Machine-learning estimates for possibly hypothetical materials (not calculations).

Formula, Space group, System, Functional, Remark, Result
triclinic Mg4PoSe3, "P-1, no. 2", selenium interstitial (Se_i), ML-r2SCAN+rVV10 with HSE06 band edges, further charges may be stable, (+/0) thermodynamic transition level above the valence band edge 0.28 eV
AlAs0.125Sb0.875/AlAs0.1875Sb0.8125 on AlSb(001), -, -, ML-HSE06+SOC, this method failed a lab check, conduction band offset Ec(second layer) − Ec(first layer) -0.08 eV
triclinic Ca3Tl7S6ClO, "P-1, no. 2", -, ML-r2SCAN+rVV10, -, hole effective mass 0.78 m₀
tetragonal SrMg2Ge, "P4/nmm, no. 129", (100) surface plane, ML-r²SCAN, -, work function φ 3.27 eV
Be2Sn2AsP3, C2, at 300 K, ML-r2SCAN+rVV10, -, isotopically pure lattice thermal conductivity 31.7 W/(m K)
a-SiO2/a-HfO2 (oxide layer: 75% Ga + 25% Nd), -, -, ML-r²SCAN, a learned potential made the glass; this method failed a lab check; the HfO2 is largely crystalline, Vt shift -0.122 V
rhombohedral Ti4C, "R-3m, no. 166", (01-12) surface plane, ML-r²SCAN, -, surface energy per unit area 2.07 J/m^2
rhombohedral CaZnTe2, "R3m, no. 160", -, ML-r2SCAN+rVV10, -, hole effective mass 0.82 m₀
CsLiPuCl5, C2/c, -, ML-r2SCAN+U+rVV10, -, me* 23.3 m₀
Ge, P43212, "(100) surface, from the bulk band edges", ML-HSE, -, ionization energy 5.06 eV
orthorhombic iodine(V) fluoride (IF5), "Cmc2_1, no. 36", -, ML-r2SCAN+rVV10, -, estimated VBM–CBM gap 4.72 eV
tetragonal LiBaMn4As4, "I4/mcm, no. 140", -, ML-r²SCAN, -, estimated VBM–CBM gap 0.05 eV